Machine-learning estimates, not calculations

Formula, Symmetry, System, Functional, Binding energy (positive if they attract) (N_O(-1) + v_Hf(-1) → N_O–v_Hf(-2)) [eV]
monoclinic HfO2, P21/c, N on O's site next to a vacancy of Hf, ML-predicted HSE06, 2.39